Calculated results with some random noise added

Crystal  Case  Theory  +1/0 thermodynamic level below the CBM [eV]
corundum (Al2O3)  titanium at an aluminum site  approximate HSE06  3.72